# A fitted model's guesses (not simulated directly)

crystal & space group & case & theory & ionization potential [eV] \\
\hline
Y2TeO6(131) surface & Cmce & from the bulk band edges & ML-HSE06 hybrid DFT & 7.8 \\
BaLaSn2SiP3S12 & P1 & (02-1) surface, from the bulk band edges & ML-r2SCAN+rVV10 & 5.9 \\
Rb3NbSe4 & I-43m & (100) surface, from the bulk band edges & ML-HSE06 hybrid DFT & 5.5 \\
AlNaI4(110) surface & P2_1/c & from the bulk band edges & ML-HSE06 hybrid DFT & 7.1 \\
Ca2TlCl5(010) surface & F222 & from the bulk band edges & ML-HSE06 hybrid DFT & 7.6 \\
Rh2TiP4S6(010) surface & Pbca & from the bulk band edges & ML-r2SCAN meta-GGA & 5.6 \\
CsRb5Be2Al2Cu2Te9 & P-1 & (010) surface, from the bulk band edges & ML-HSE06 hybrid DFT & 3.6 \\
Cu3CdO4 & P4122 & (110) surface, from the bulk band edges & ML-r2SCAN meta-GGA & 5.0 \\
Fe2NiO3F2 & Cccm & (131) surface, from the bulk band edges & ML-r2SCAN+U & 7.0 \\
MgZnSiGeSb4 & P21 & (101) surface, from the bulk band edges & ML-HSE06 hybrid DFT & 4.7 \\
Y2O2(SeO4) & C2/c & (11-1) surface, from the bulk band edges & ML-r2SCAN meta-GGA & 7.1 \\
Ca2YGaSe5 & Cmc21 & (010) surface, from the bulk band edges & ML-r2SCAN+rVV10 & 6.4 \\